Neural-network predictions for real and hypothetical materials (not first-principles results)

ML-r²SCAN run on MnGeF6 (space group R-3, #148) (remark: without LO-TO splitting) finished: maximum zone-center phonon frequency (no LO-TO splitting) = 635 1/cm
ML-r2SCAN with HSE06 band edges run on benitoite-type BaSi4O9, aluminum dopant on a silicon site, under the most favorable growth conditions for the defect (remark: further charges may be stable) finished: ΔH_f (E_F = E_VBM + E_g/2) = -0.17 eV
ML-HSE06 run on K4Cu4I6BrCl (space group P222) finished: predicted energy gap = 3.31 eV
ML-r²SCAN run on yttrium manganese silicide YMnSi2 (space group Cmcm, #63) finished: elastic shear modulus = 71 GPa
ML-r2SCAN+rVV10 run on In3Te3Se (space group P-6m2, #187) finished: predicted energy gap = 0.00 eV
ML-r²SCAN run on TaAg2O2F2 (space group Pmma) finished: bulk modulus = 111 GPa
ML-r²SCAN run on sodium palladium oxide Na2Pd3O4 (space group Immm, #71) finished: effective mass of electrons = 2.27 mₑ
ML-HSE06 run on silver indium aluminum selenide AgInAl4Se8 (space group P-42m, #111) finished: predicted energy gap = 1.87 eV
ML-HSE06 run on bismuth tantalum oxide BiTa7O19 (space group P-6c2, #188), tungsten dopant on a tantalum site (remark: further charges may be stable) finished: trap level E_t − E_v (+/0) = 3.33 eV
ML-HSE06+SOC run on In0.125Al0.875As0.4375Sb0.5625/Al0.8125Ga0.1875As0.625Sb0.375 heterojunction, (110) orientation, at the in-plane lattice constant of InP (remark: this method failed a lab check) finished: conduction band offset (Al0.8125Ga0.1875As0.625Sb0.375 relative to In0.125Al0.875As0.4375Sb0.5625) = 0.11 eV
ML-r²SCAN run on B2Pt2SeS4 (space group R-3, #148) finished: effective mass of electrons = 0.71 mₑ
ML-r²SCAN run on Hf9Mg7N24 (space group C2/m) finished: elastic shear modulus = 82 GPa
ML-r2SCAN+rVV10 with HSE06 band edges run on L12 TmIn3 (110) contact on cubic PbSe (100) (remark: this method failed a lab check; 4f levels left out) finished: n-type Schottky barrier = -0.44 eV
ML-HSE06 run on silver niobium oxide AgNbO4 (space group P-43m, #215) finished: predicted energy gap = 1.83 eV
ML-r2SCAN+rVV10 run on α-Th (100) on cubic MgAl2O4 (110) (remark: this method failed a lab check) finished: work of separation per unit area = 1.79 J m-2
ML-HSE06 run on magnesium cadmium sulfide Mg2CdS3 (space group Pmmn, #59) finished: predicted energy gap = 3.26 eV
ML-r²SCAN run on Sr-Zn compound Sr3Zn4 (space group Cmcm, #63) finished: predicted energy gap = 0.00 eV
ML-r²SCAN run on La4LuBiV6O24 (space group F222), (110) surface finished: surface formation energy = 0.74 J m-2
ML-r2SCAN+U run on Na2MoF6 (space group P-31m) finished: effective mass of electrons = 23.1 mₑ
ML-r2SCAN+rVV10 run on Sr3C14N3 (space group P21, #4) finished: ΔH_f = -0.34 eV per atom
ML-r2SCAN with hybrid band edges run on amorphous Ti0.7Zr0.3O1.71N0.19/InGaP2 heterojunction (remark: a learned potential made the glass; this method failed a lab check) finished: conduction band offset (Ti0.7Zr0.3O1.71N0.19 relative to InGaP2) = 0.58 eV
ML-HSE06+SOC run on InAs0.0625P0.9375/Ge on GaAs(001) (remark: this method failed a lab check) finished: conduction band offset (Ge relative to InAs0.0625P0.9375) = 0.11 eV
ML-r2SCAN+rVV10 run on calcium yttrium protactinium phosphide Ca2YPaP4 (space group Ama2, #40) finished: effective mass of electrons = 0.51 mₑ
ML-r²SCAN run on Ca2HfOsO6 (space group Fm-3m), neutral O vacancy, O-rich finished: defect formation energy = 4.87 eV
ML-r²SCAN run on crystalline Sc/amorphous Al2O3 interface, with 4.5 O/nm² at the interface (remark: a learned potential made the glass; this method failed a lab check) finished: effective metal work function = 3.22 eV
an ML model of the study of adsorption in HSE06 (starting from r2SCAN's structures) run on titanium vanadium mercury boride Ti4V3Hg2B12 (space group R-3m, #166), (0001) surface finished: O adsorption energy (HSE06) = 2.58 eV
ML-HSE06 run on rubidium silver cobalt chloride Rb3Ag2CoCl9 (space group P-3m1, #164) finished: predicted energy gap = 0.00 eV
ML-r²SCAN run on BeZnS2 (space group Pmc21), at 300 K finished: lattice thermal conductivity without isotope scattering = 25.7 W/(m·K)
ML-r²SCAN run on glassy Ca0.69Ti0.23Mg0.08 (remark: a learned potential made the glass) finished: ρ = 2.05 g/cc
ML-r²SCAN run on Sc2HfS5 (space group Pnma), at 300 K finished: lattice thermal conductivity without isotope scattering = 2.99 W/(m·K)
ML-r2SCAN+rVV10 run on amorphous Sb35Te23Se42 (remark: a learned potential made the glass) finished: ΔE_form = -0.11 eV per atom
ML-r²SCAN run on crystalline NiTaC2/amorphous ZrO2 interface, with 4.5 O/nm² at the interface (remark: a learned potential made the glass; this method failed a lab check) finished: effective metal work function = 3.97 eV